Surrogate-model predictions

We ran surrogate r2SCAN+rVV10 on hexagonal V2AlC(0001) on top of rhombohedral Ba3Nb2O8(0001) (remark: this method failed a lab check: work of separation) and found that its interfacial work of separation is 1.3 J/m2.